Approximate values from a learned model for possibly hypothetical materials (not first-principles results)

- Fe7Sn (space group I4/mmm, #139): ML-r2SCAN K 151 GPa
- ScRuIrSn (space group F-43m): ML-r2SCAN K 198 GPa
- TmNiZn (space group Pnma, #62): ML-r2SCAN K 102 GPa
- La3TaIn4Fe (space group P-6, #174): ML-r2SCAN K 63 GPa
- Ba4CuGa3 (space group Pmm2, #25): ML-r2SCAN K 22 GPa
- AlGeH3CO3 (space group R-3): ML-r2SCAN K 19 GPa
- Cs6Na2LiFe3F18 (space group Cc): ML-r2SCAN+U K 34 GPa
- BaMgAu2Al2 (space group P-3m1, #164): ML-r2SCAN+rVV10 K 64 GPa
- Co5Si7 (space group I4mm, #107): ML-r2SCAN K 209 GPa
- C16H10CaCl2N10Se2 (space group P-1, #2): ML-r2SCAN+rVV10 K 11 GPa
- Mg6OGa2 (space group C2/m, #12): ML-r2SCAN K 53 GPa
- MgTa10Ti5Mo22 (space group Cm, #8): ML-r2SCAN K 219 GPa
- Y3PGe2 (space group P-3m1, #164): ML-r2SCAN+rVV10 K 79 GPa
- Ba4Ge3S9Br2 (space group P63, #173): ML-r2SCAN+rVV10 K 31 GPa
- Ca9LaCu2Si15Ru12 (space group Pmm2, #25): ML-r2SCAN K 95 GPa
- Ba2NbN3 (space group Cmce, #64): ML-r2SCAN K 71 GPa